Learned estimates of DFT results for materials that may not exist (not simulated directly).

crystal & symmetry & system & theory & remark & result \\
\hline
Zr(0001)/anatase-type TiO$_2$(101) & - & - & ML-r²SCAN+rVV10 with HSE06 band edges & - & n-type Schottky barrier 0.0 eV \\
H$_9$Mo$_2$NO$_3$Si$_{12}$ & P$\bar{1}$, no. 2 & - & ML-r²SCAN+rVV10 & - & average electron effective mass 1.5 m_e \\
Te$_{0.85}$Bi$_{0.1}$Zr$_{0.05}$O$_{1.95}$ glass & - & - & ML-r²SCAN+rVV10 & a learned potential made the glass & mass density 5.9 g/cm³ \\
CrHf$_4$InS$_{12}$ & P$\bar{1}$, no. 2 & - & ML-r2SCAN & - & formation energy from the elements -1.4 eV per atom \\
Cs$_3$O$_3$Y & P2$_1$3, no. 198 & - & ML-r2SCAN & - & B$_0$ 26 GPa \\
Fm-3m Au(111) on P-43m Cu3NbSe4(100) & - & - & ML-r²SCAN+rVV10 & this method failed a lab check & work of separation (WoS) 0.9 J/m^2 \\
H$_6$Hf$_6$O$_3$S$_9$Tb$_2$ & Pnma, no. 62 & - & ML-r²SCAN+U & without LO-TO splitting & highest phonon wavenumber at q = 0 (without LO–TO splitting) 2073 cm⁻¹ \\
HfPt$_3$ contact to CdSe(0001) & - & - & ML-r²SCAN with HSE06 band edges & this method failed a lab check & n-type Schottky barrier -0.2 eV \\
Si$_{0.43}$B$_{0.38}$Al$_{0.19}$O$_{1.72}$ glass & - & - & ML-r²SCAN+rVV10 & a learned potential made the glass & mass density 2.1 g/cm³ \\
Sr$_{2}$Cd$_{3}$AsI$_{8}$Br$_{3}$ & Imm2, orthorhombic & (112) surface plane & ML-r2SCAN & - & specific surface energy 0.1 J/m^2 \\
Y5Ta2O12 & C2/m & - & ML-r2SCAN & - & formation energy from the elements -3.7 eV per atom \\
R-3m Bi(0001) on P63/m AcBr3(10-10) & - & - & ML-r²SCAN+rVV10 with HSE06 band edges & this method failed a lab check & n-type Schottky barrier 1.3 eV \\
LaPS$_4$ & C222$_1$, no. 20 & - & ML-r²SCAN+rVV10 & - & formation energy from the elements -1.3 eV per atom \\
C$_{16}$H$_{15}$NOSe & P1, no. 1 & - & ML-r²SCAN+rVV10 & - & average electron effective mass 5 m_e \\
Al$_{0.5}$In$_{0.5}$As/In$_{0.4375}$Ga$_{0.5625}$As$_{0.25}$P$_{0.75}$, coherently strained to (110)-oriented Ge & - & - & ML-HSE06 + SOC & this method failed a lab check & VBO (first layer relative to the second layer) 0.2 eV \\
In0.75Al0.25As/AlAs0.25Sb0.75 on InAs0.5P0.5(110) & - & - & ML-HSE06 + SOC & this method failed a lab check & VBO (first layer relative to the second layer) -0.3 eV \\
Bi$_2$DyIS$_4$ & P4/mmm, no. 123 & H interstitial defect, in the growth that favours it most & ML-r²SCAN with HSE06 band edges & further charges may be stable & formation energy ΔE$_f$ with the Fermi level at the center of the bandgap 0.8 eV \\
body-centered cubic Nb & - & isolated Au solute atom & ML-r2SCAN & - & ΔH$_{sol}$ (elemental solute reference) -0.7 eV \\
Na5V2Zn5As3O20 & P2 & - & ML-r2SCAN & - & average electron effective mass 2.1 m_e \\
silicon magnesium oxynitride glass (Mg/(Si+Mg) = 0.08, N/(N+O) = 0.43) & - & - & ML-r²SCAN+rVV10 & a learned potential made the glass & mass density 2.7 g/cm³ \\
ZrRhO3 & P-3m1 & - & ML-r2SCAN & without LO-TO splitting & highest phonon wavenumber at q = 0 (without LO–TO splitting) 655 cm⁻¹ \\
AgGeLaTe$_3$ & P3m1, no. 156 & - & ML-r²SCAN+rVV10 & - & B$_0$ 44 GPa \\
crystalline Os/a-SiO$_2$ interface & - & - & ML-r2SCAN & a learned potential made the glass & work per unit area to separate the interface without relaxation 0.6 J/m^2 \\
fcc Cu & - & isolated Ir solute atom & ML-r2SCAN & - & ΔH$_{sol}$ (elemental solute reference) 0.3 eV \\
Ge$_{0.19}$Se$_{0.67}$S$_{0.14}$ glass & - & - & ML-r²SCAN with HSE06's shift & a learned potential made the glass; this method failed a lab check & estimated optical band gap E$_g$ from the Tauc plot 1.8 eV \\
Ag3SbS4 & Pmn21 & Ag migration by the vacancy mechanism, charge: 1, path: the easiest & ML-r²SCAN on a learned potential's paths & - & diffusion energy barrier 0.3 eV \\
PdSn$_4$ contact to GaN(10$\bar{1}$0) & - & - & ML-r²SCAN with HSE06 band edges & this method failed a lab check & n-type Schottky barrier 1.1 eV \\
amorphous Hf70Ta13Si11Al6 oxide & - & - & ML-r2SCAN & a learned potential made the glass & dielectric constant κ (static) 16 \\
HfNdO$_6$Ta & Pna2$_1$, no. 33 & - & ML-HSE06 & - & ε$_{inf}$ 4.3 \\
Cu$_5$Sr$_3$ & Cmcm, no. 63 & (111) slab & an ML model of the study of adsorption in HSE06 (starting from r²SCAN+rVV10's structures) & - & DFT-HSE06 adsorption energy of atomic hydrogen -0.5 eV \\
amorphous Y18Se82 & - & - & ML-r2SCAN & a learned potential made the glass & dielectric constant κ (static) 13 \\
C11H15N5Si6 & P21 & - & ML-r²SCAN+rVV10 & - & effective mass (holes) 7 m_e \\